crystal & space group & system & functional & remark & result \\
\hline
BaSc2Ge3O10 & P21/m, #11 & neutral vacant oxygen site, O-rich chemical potentials & ML-r²SCAN & - & formation energy 3.35 eV \\
AuPt deposited on HfSiO4 & - & - & ML-r²SCAN & a learned potential made the glass & unrelaxed work of separation 0.47 J/m² \\
Fe2Rh (001) surface & I4/mmm, #139 & - & ML-GGA-PBEsol & - & surface energy 2.70 J/m2 \\
SnB2O5 & P21/c & (10-1) surface, from the bulk band edges & ML-HSE & - & ionization energy 8.92 eV \\
ZnSbP & P41212 & - & ML-HSE & - & predicted band gap 1.31 eV \\
Ir3AuBi8 & R-3, #148 & - & ML-r2SCAN+rVV10 & - & plasma frequency 3.04 eV \\
TiN(001) on WO3(−101) (monoclinic tungsten trioxide structure) & - & - & ML-r2SCAN+rVV10 & this method failed a lab check & work of separation 1.20 J/m² \\
Ni2GaSi & Fm-3m & - & ML-r²SCAN & - & plasma frequency 6.83 eV \\
SrHfO3/BaSn0.5Ge0.5O3 heterostructure grown on BaHf0.75Ti0.25O3(001) & - & - & an ML model of a dielectric-dependent hybrid with spin–orbit coupling & this method failed a lab check & hole barrier from the first layer into the second -0.40 eV \\
SeMoO6 & P-1, #2 & - & ML-r2SCAN+rVV10 & - & formation energy -1.30 eV/atom \\
SbPdF5 & P-1, #2 & - & ML-r2SCAN+U & - & shear modulus 9.8 GPa \\
MgNiGa & P-62m & Ga and Mg on each other's sites, charge: 0 & ML-r²SCAN & - & energy to exchange two nearby atoms 0.72 eV \\